crystal; space group; system; functional; remark; result
MoSn3 on N-terminated diamond(001); -; -; ML-r2SCAN with HSE06 band edges; this method failed a lab check; electron barrier height 3.36 eV
intermetallic Mn₃SnBi; Pnma, No. 62; (011) slab; ML-RPBE; -; RPBE-calculated carbon adsorption energy ΔE_C* 2.07 eV
Pt(111) on ZrSiO4(101) (zircon structure); -; -; ML-r2SCAN+rVV10 with HSE06 band edges; -; electron barrier height 4.09 eV
palladium oxide (Pd₄O); P4̄2₁c, No. 114; (210) slab; ML-DFT-r2SCAN; -; work function φ 5.09 eV